According to ML-r2SCAN meta-GGA, the (001) surface of Ba2Nb7O6Cl4 [I4/mmm, no. 139] has a surface formation energy of 0.16 J m-2.
According to ML-r2SCAN meta-GGA, the (100) surface of Cu2HgSiAs2Se2 [Fmm2] has a surface formation energy of 0.45 J m-2.
According to ML-r2SCAN meta-GGA, the (0001) surface of Ba5Nb4O15 [P-3c1] has a surface formation energy of 0.62 J m-2.
At the ML-r2SCAN+rVV10 level, the (110) surface of ZnInS [Cmme, no. 67] shows a surface formation energy of 0.41 J m-2.
According to ML-r2SCAN meta-GGA, the (101) surface of GdYV2O8 [I-4, no. 82] has a surface formation energy of 1.13 J m-2.
According to ML-r2SCAN meta-GGA, the (110) surface of W5CdB18 [F-43m] has a surface formation energy of 2.43 J m-2.
According to ML-r2SCAN+rVV10, the (112) surface of NaAlPo2 [I4/mcm, no. 140] has a surface formation energy of 0.35 J m-2.
At the ML-r2SCAN+rVV10 level, the (-311) surface of Tl4H16CBr12N3 [P1, no. 1] shows a surface formation energy of 0.19 J m-2.